{"compound": "strontium stannate/BaSn0.25Ge0.75O3 heterojunction, pseudomorphic on SrSnO3(001)", "method": "an ML model of a dielectric-dependent hybrid + spin-orbit coupling", "remark": "this method failed a lab check", "valence-band offset (SrSnO3 minus BaSn0.25Ge0.75O3) [eV]": -0.72}